{"compound": "KNaTe", "space_group": "Pnma", "system": "nitrogen incorporated on the tellurium sublattice (NTe)", "method": "ML-DFT-HSE06", "remark": "further charges may be stable", "transition level ε(-/0) measured from the VBM [eV]": 2.30}
{"compound": "Mg5Si8O21", "space_group": "C2/c", "method": "ML-DFT-HSE06", "clamped-ion dielectric permittivity ε(∞)": 2.40}
{"compound": "amorphous Hf82Al10Mg8 oxynitride with 31% N", "method": "ML-r²SCAN with HSE06's shift", "remark": "a learned potential made the glass; this method failed a lab check", "predicted optical gap E_opt from Tauc extrapolation [eV]": 3.72}
{"compound": "Nb4FeGe6", "space_group": "Cmmm", "method": "ML-DFT-r2SCAN", "predicted energy gap [eV]": 0.00}
{"compound": "Ag2Zn2F7", "space_group": "Fd-3m", "method": "ML-DFT-r2SCAN", "formation energy per atom [eV per atom]": -1.93}
{"compound": "Ca(AsO3)F", "space_group": "C2", "method": "ML-DFT-HSE06", "predicted energy gap [eV]": 6.03}
{"compound": "Ta2O5(100)–Sb(0001) interface", "method": "ML-r²SCAN+rVV10 with HSE06 band edges", "Schottky barrier Φn [eV]": 0.59}
{"compound": "MnSiO4(010) slab", "space_group": "Cmmm", "method": "ML-r²SCAN+U", "ionization potential [eV]": 7.80}
{"compound": "Mn2WRh2", "space_group": "C2/m", "method": "ML-DFT (LDA)", "rigidity modulus [GPa]": 124}
{"compound": "P-4m2 Si3Ge(110) [diamond structure (100)] on P42/nmc ZrO2(100)", "method": "ML-r²SCAN+rVV10", "remark": "this method failed a lab check", "work of separation (WoS) [J m⁻²]": 1.63}
{"compound": "BaGa4O7", "space_group": "C2/c", "method": "ML-DFT-r2SCAN", "formation energy per atom [eV per atom]": -2.30}
{"compound": "Cc Cu2GeSe3(010) on P42/mmc PtS(112)", "method": "ML-r²SCAN+rVV10 with HSE06 band edges", "valence band offset of the film with respect to the substrate [eV]": 0.38}
{"compound": "Ti3NbVInTe2O4", "space_group": "P3m1", "method": "ML-DFT-r2SCAN", "electron-phonon resistivity at 300 K [uOhm cm]": 86}
{"compound": "As2Mn2O3S2", "space_group": "I4/mmm", "method": "ML-DFT-r2SCAN", "formation energy per atom [eV per atom]": -1.07}
{"compound": "BaSe", "space_group": "Cmcm", "method": "ML-r²SCAN+rVV10", "average electron effective mass [m_e]": 0.45}
{"compound": "LaWB4", "space_group": "Cmmm", "method": "ML-DFT-r2SCAN", "ωp [eV]": 2.63}
{"compound": "face-centered cubic Pd(100) on monoclinic AlGa3N4(010) [wurtzite (11-20)], coincidence cell 2", "method": "ML-r²SCAN+rVV10", "remark": "this method failed a lab check", "work of separation (WoS) [J m⁻²]": 2.40}
{"compound": "MgZn2AgAu4", "space_group": "P-6m2", "method": "ML-DFT-r2SCAN", "ωp [eV]": 7.44}
{"compound": "P63/mmc Hf(10-10) on F-43m AlSb(110)", "method": "ML-r²SCAN+rVV10 with HSE06 band edges", "remark": "this method failed a lab check", "Schottky barrier Φn [eV]": 0.84}
{"compound": "Li2BaRuSi", "space_group": "P2/m", "method": "ML-DFT-r2SCAN", "formation energy per atom [eV per atom]": -0.27}
{"compound": "tetragonal TaO2(110) on hexagonal WSe2(0001)", "method": "ML-r²SCAN+rVV10", "remark": "this method failed a lab check", "work of separation (WoS) [J m⁻²]": 0.38}
{"compound": "Ra2NiNpO6", "space_group": "Fm-3m", "method": "ML-DFT-r2SCAN", "average electron effective mass [m_e]": 14.3}
{"compound": "Rh(Zn) alloy at 600 K", "method": "ML-DFT-r2SCAN", "grain boundary segregation free energy [eV]": -0.24}
{"compound": "InxGa1−xN (x = 0.1875)/Mg0.125Cd0.25Zn0.625O on a (0001) Al0.4375Ga0.5625N substrate", "method": "ML-HSE06 with spin–orbit coupling", "remark": "this method failed a lab check", "valence band offset of the first layer with respect to the second layer [eV]": 0.12}